Machine-learning estimates, not calculations

| formula | case | theory | association energy for EF at midgap (positive if bound) [eV] |
|---|---|---|---|
| baddeleyite-type HfO₂ | Si_Hf–Sc_Hf complex | ML-estimated hybrid DFT (HSE06) | 0.25 |